Within ML-r2SCAN, the P impurity in HCP Co at T = 550 K is found to have a grain boundary segregation free energy of -0.80 eV. copper tantalum sulfide (100) on top of zirconium pentatelluride (010) was studied in ML-r2SCAN+rVV10 (remark: this method failed a lab check), where its W_sep equals 0.52 J/m². Within ML-r2SCAN+rVV10 with HSE06 band edges, Pnma CaSnO3(001) on I-43d Sc4C3(100) is found to have an E_v(CaSnO3) - E_v(Sc4C3) of -3.95 eV. Y3La4CaSe8 [R-3m] was studied in ML-r2SCAN+rVV10, where its rigidity modulus equals 38.3 GPa. Within ML-r2SCAN+rVV10, C2H5NS [P21/c] is found to have a hole mass of 4.6 m₀. the tantalum arsenide (103)/MgAl2Se4(0001) interface was studied in ML-r2SCAN+rVV10 with HSE06 band edges (remark: this method failed a lab check), where its n-type Schottky barrier equals 1.17 eV. ordered AgGa0.5Al0.5Se2 [Cm] was studied in ML-r2SCAN, where its CBM effective mass equals 0.138 m₀. the TbHg(100)/indium monosulfide (100) interface was studied in ML-r2SCAN+rVV10 with HSE06 band edges (remark: this method failed a lab check; 4f levels left out), where its n-type Schottky barrier equals 0.17 eV. Bi4Mn4W [P-31m] was studied in ML-r2SCAN, where its E_f equals 0.13 eV atom⁻¹. Within ML-r2SCAN+rVV10, MoNSeO7 [P21] is found to have a bulk modulus of 25.7 GPa. Within ML-r2SCAN+rVV10, C12H26Br2S2O2 [P-1] is found to have an E_f of -0.23 eV atom⁻¹. P63mc BeO(10-10) on P21/c La2SiO5(100) was studied in ML-r2SCAN+rVV10 (remark: this method failed a lab check), where its W_sep equals 1.19 J/m². Within ML-r2SCAN0, MoZrO4 [Cmmm] is found to have an E_f of -2.90 eV atom⁻¹. Within ML-r2SCAN, AuLa5Si2 [P-1] is found to have a bulk modulus of 46.4 GPa. Within an ML model of a dielectric-dependent hybrid + SOC, a BaxSr1−xHfO3 (x = 0.5)/barium stannate heterostructure, pseudomorphic on NdScO3(001) (remark: this method failed a lab check) is found to have an E_c(BaSnO3) - E_c(Ba0.5Sr0.5HfO3) of -2.65 eV. an Au2Ag3Li3(01-15) slab [R3m] was studied in ML-RPBE, where its RPBE ΔE_ads(*O) equals -0.22 eV. bismuth(01-12) on top of HgIn(01-12) was studied in ML-r2SCAN+rVV10 (remark: this method failed a lab check), where its W_sep equals 0.70 J/m². Within ML-r2SCAN, TiAl5N5 [C2/m] is found to have a rigidity modulus of 145 GPa. PdAg7F12 [R-3] was studied in ML-r2SCAN, where its predicted band gap E_g equals 0.00 eV. Within ML-r2SCAN+rVV10 with HSE06 band edges, a calcium chloride (010)/gallium phosphate (10-10) heterostructure is found to have an E_v(CaCl2) - E_v(GaPO4) of 2.24 eV. melt-quenched amorphous Ge24P6Se64S6 was studied in ML-r2SCAN with HSE06's shift (remark: a learned potential made the glass; this method failed a lab check), where its predicted optical band gap (Tauc) equals 1.75 eV. Within ML-r2SCAN with hybrid band edges, a Ge7Sn channel with an a-Zr0.6Be0.4O1.6 dielectric (remark: a learned potential made the glass; this method failed a lab check) is found to have a CBO (Zr0.6Be0.4O1.6 relative to Ge7Sn) of 2.93 eV. C3H3MnKO6 [P213] was studied in ML-r2SCAN+U+rVV10 and HSE06, where its low-frequency dielectric constant equals 4.84. The (001) surface of Cd4Ti3O10 [Pbca] (from the bulk band edges) was studied in ML-r2SCAN, where its ionization potential equals 5.97 eV.